Machine-learning estimates for possibly hypothetical materials (not calculations):

- Lu2Cu2O2TeS [P4mm], S vacancy, in the growth that favours it most: ML-r2SCAN with HSE06 band edges (remark: further charges may be stable) E_form (EF at midgap) 1.94 eV
- LaScTeO6 [P212121], interstitial H: an ML model of the study of a defect (r2SCAN, against HSE06's band edges) (remark: further charges may be stable) ΔHf of the defect at EF = E_VBM + Eg/2 in its most favorable growth limit 0.38 eV